Surrogate-model predictions

ML-predicted r2SCAN+rVV10 predicts that P63/mmc Ta2AlC(0001) on C2/m As2Te3(001) (remark: this method failed a lab check: work of separation) has a separation work of 3.04 J m⁻².

ML-predicted r2SCAN+rVV10 gives a film of Pb(100) on Pt₂Ge(101̄1) a separation work of 2.09 J m⁻².

ML-predicted r2SCAN+rVV10 predicts that P4/mcc TaTe4(100) on Pm-3m ScPt(110) has a separation work of 1.22 J m⁻².

ML-predicted r2SCAN+rVV10 gives a film of Mo₃Al₂C(100) on NbAs₂(201̄) a separation work of 2.73 J m⁻².

ML-predicted r2SCAN+rVV10 gives a film of Sr₃SnO(100) on ThNi₂(101̄1) a separation work of 1.68 J m⁻².

ML-predicted r2SCAN+rVV10 predicts that a film of HfTe₂(0001) on Th(111) has a separation work of 1.29 J m⁻².

ML-predicted r2SCAN+rVV10 gives a film of cubic CdS(110) on LiI(100) a separation work of 0.29 J m⁻².

ML-predicted r2SCAN+rVV10 predicts that a film of Ag(110) on Ir(110) has a separation work of 3.17 J m⁻².

ML-predicted r2SCAN+rVV10 gives P63/mmc Ti3AlC2(0001) on P-3m1 Sc2C(0001) a separation work of 3.14 J m⁻².

ML-predicted r2SCAN+rVV10 gives Ca(001) on KMgF3(110) (cubic perovskite structure) (remark: this method failed a lab check: a work of adhesion's change between two substrates) an ideal work of separation (W_sep) of 0.62 J m⁻².

ML-predicted r2SCAN+rVV10 predicts that a film of Ti₂InN(0001) on CuInSe₂(101) (remark: this method failed a lab check: work of separation) has a separation work of 3.04 J m⁻².

ML-predicted r2SCAN+rVV10 gives a film of Pd₄S(100) on BeO(101̄0) (remark: this method failed a lab check: work of separation) a separation work of 0.99 J m⁻².